Surrogate-model predictions

[surrogate r²SCAN+rVV10] cubic NdSe(100)/δ-UO₃(110) junction (remark: this method failed a lab check: work of separation): interfacial work of separation = 1.9 J/m²
[surrogate r²SCAN+rVV10] β′-NbRu(101)/tetragonal Mo₃B₂(110) junction: interfacial work of separation = 5.5 J/m²
[surrogate r²SCAN+rVV10] Fm-3m Ag(111) on F-43m CuI(110) (remark: this method failed a lab check: work of separation): interfacial work of separation = 0.6 J/m²
[surrogate r²SCAN+rVV10] B20 PdGa(100)/cubic LaRh₂(100) junction: interfacial work of separation = 2.9 J/m²